Compound; Space group; System; Theory; Remark; Result
Au2BeSe4Si; I-4, no. 82; -; ML-HSE06; -; predicted E_gap 1.28 eV
Ge/GaAs1−xPx (x = 0.125) heterostructure on Si0.75Ge0.25(001); -; -; ML-HSE06 + SOC; this method failed a lab check; conduction-band offset (GaAs0.875P0.125 minus Ge) 0.03 eV
MgSn3Sr2W4; P-4m2, no. 115; -; ML-r2SCAN+rVV10; -; free-carrier plasma frequency 2.81 eV
Au2Ga on AlGaAs2(110); -; -; ML-r²SCAN; -; energy per unit interface area 0.53 J m⁻²
amorphous N-Si-C (28 at.% Si and 25 at.% C, balance N, 3.017 g/cc); -; -; ML-r2SCAN+rVV10; a learned potential made the glass; formation energy -0.60 eV per atom
BeAu on Si(110); -; -; ML-r2SCAN with HSE06 band edges; this method failed a lab check; φ_Bn 0.66 eV
Pt (111) deposited on Pt2Si (101); -; -; ML-r2SCAN+rVV10; this method failed a lab check; interfacial work of separation 3.05 J m⁻²
B13C2 (0001) (R-3m)/Bi2Te3 (0001) (R-3m) stack; -; -; ML-r2SCAN+rVV10 with HSE06 band edges; this method failed a lab check; φ_Bn -0.65 eV
W2B contact to InAs (110); -; -; ML-r2SCAN with HSE06 band edges; this method failed a lab check; φ_Bn -0.57 eV
Ca2FeCoSi4O12; C2; at 300 K; ML-r2SCAN+U; -; κ_lat without phonon-isotope scattering 4.8 W/m·K
Cu12Ga17RuSc8; I4/mmm, no. 139; (001) surface plane; ML-r²SCAN; -; E_vac − E_F 4.25 eV
CuAu (101) deposited on β-silicon nitride-structured Si3N4 (0001); -; -; ML-r2SCAN+rVV10; this method failed a lab check; interfacial work of separation 1.43 J m⁻²
NaTa0.5Nb0.5O3/BaZrO3 on K0.5Ag0.5TaO3(001); -; -; an ML model of a dielectric-dependent hybrid + SOC; this method failed a lab check; conduction-band offset (BaZrO3 minus NaTa0.5Nb0.5O3) 1.39 eV
AsCa4OP; P2_1, no. 4; -; ML-r2SCAN+rVV10; -; conduction-band effective mass 0.43 mₑ
B2Si; Pmmn, no. 59; -; ML-r²SCAN; -; shear modulus 138 GPa
Ag5Ni3; Im-3m, no. 229; (110) surface plane; ML-r²SCAN; -; surface formation energy 1.22 J m⁻²